Estimated by a model fitted to DFT

compound	symmetry	case	theory	binding energy (positive if they attract) (Fermi level at the conduction band's bottom) [eV]
alpha-SnO	P4/nmm	Cl on O's site next to Sc on Sn's site	ML-HSE06 hybrid DFT	0.47